{"formula": "rhombohedral Ge3B7O13F", "sg": "R3c", "case": "at 300 K", "xc": "ML-r2SCAN+U", "wavenumber below which vibrational modes carry 50% of the heat current [cm⁻¹]": 46.6}
{"formula": "Ti3WAl2", "sg": "P4/mmm", "xc": "ML-r2SCAN meta-GGA", "B/G": 2.10}